Surrogate-model predictions

ML-estimated r²SCAN+rVV10 gives P4/mmm K2PdCl4(201) on Pn-3m Cu2O(110) an interfacial work of separation of 0.62 J m⁻².

ML-estimated r²SCAN+rVV10 predicts that a Pm-3m Sr3SnO(100)/Fm-3m CdF2(110) junction (remark: this method failed a lab check: work of separation) has an interfacial work of separation of 2.23 J m⁻².

ML-estimated r²SCAN+rVV10 predicts that an Im-3m Na(110)/P-3m1 PtTe2(0001) junction has an interfacial work of separation of 0.94 J m⁻².

ML-estimated r²SCAN+rVV10 predicts that a P4/nmm PrOI(001)/I41/a CaMoO4(001) junction has an interfacial work of separation of 0.25 J m⁻².

ML-estimated r²SCAN+rVV10 gives Pm-3m VIr3(100) on P63mc GaN(10-10) (remark: this method failed a lab check: work of separation) an interfacial work of separation of 3.29 J m⁻².

ML-estimated r²SCAN+rVV10 predicts that a Pm-3m RbCaF3(110)/Fm-3m PbTe(100) junction has an interfacial work of separation of 0.39 J m⁻².

ML-estimated r²SCAN+rVV10 predicts that a Pm-3m RbCaF3(100)/C2/c LuNbO4(110) junction has an interfacial work of separation of 1.22 J m⁻².

ML-estimated r²SCAN+rVV10 predicts that a Pm-3m HoTl(100)/P6/mmm NbAu2(11-20) junction has an interfacial work of separation of 3.4 J m⁻².

ML-estimated r²SCAN+rVV10 predicts that P4/mmm MnGa(001) on P63/mmc Co(0001) has an interfacial work of separation of 4.56 J m⁻².

ML-estimated r²SCAN+rVV10 predicts that P63/mmc Ru(10-11) on Fd-3m Ge(110) (remark: this method failed a lab check: work of separation) has an interfacial work of separation of 3.95 J m⁻².

ML-estimated r²SCAN+rVV10 predicts that a Pnma Pt2Ge3(100)/I4/m Ti5Se4(100) junction has an interfacial work of separation of 1.2 J m⁻².

ML-estimated r²SCAN+rVV10 predicts that a P4/mbm V3B2(110)/P63/mmc Tm(0001) junction has an interfacial work of separation of 4.1 J m⁻².

ML-estimated r²SCAN+rVV10 predicts that CoAl(110) on a rock salt-type KCl(001) substrate (remark: this method failed a lab check: a work of adhesion's change between two substrates) has an interfacial work of separation of 0.35 J m⁻².

ML-estimated r²SCAN+rVV10 predicts that an I4/mcm CuAl2(110)/Pm-3m MgAg(110) junction has an interfacial work of separation of 1.98 J m⁻².

ML-estimated r²SCAN+rVV10 predicts that a Pnma MoO3(100)/Cmc21 HfGeTe4(010) junction has an interfacial work of separation of 0.23 J m⁻².

ML-estimated r²SCAN+rVV10 gives a Fd-3m MgCu2(100)/P2/c ScNbO4(010) junction (remark: this method failed a lab check: work of separation) an interfacial work of separation of 1.43 J m⁻².